Task: estimate the ML-DFT (r2SCAN) result for Sr2GeIn2 [Amm2].
Answer: plasma frequency ω_p 3.1 eV

Task: estimate the ML-r²SCAN+rVV10 with HSE06 band edges result for WSe2 monolayer in contact with Mo(110) (remark: this method failed a lab check).
Answer: n-type Schottky barrier 0.7 eV

Q: What does ML-DFT (r2SCAN) give for SiO2 with a Mn3Lu overlayer (remark: a learned potential made the glass; this method failed a lab check)?
A: The effective metal work function is 3.5 eV.

Task: estimate the ML-DFT (r2SCAN) result for CdSbAt [P2_1/m] (temperature: 300).
Answer: average LTC at 300 K excluding isotope scattering, from r2SCAN Boltzmann transport calculations 0.9 W/(m·K)

Task: estimate the ML-r²SCAN+rVV10 result for CoGe2(110) [Cmce] on AlInP2(112) [P-4m2] [zincblende (110)] (remark: this method failed a lab check).
Answer: work of separation 1.8 J/m2

Q: What does ML-DFT (r2SCAN) give for a-GeTeSe (atomic ratio Ge:Te:Se = 22:71:7) (remark: a learned potential made the glass)?
A: The zero-frequency dielectric constant is 26.

Q: What does ML-DFT (r2SCAN) give for Tl in Ag at 400 K?
A: The grain-boundary segregation free energy ΔG_seg is -0.3 eV.

Q: What does ML-DFT (r2SCAN) give for Mg3Sn2O7 [Cmc2_1]?
A: The m_h* is 6 m₀.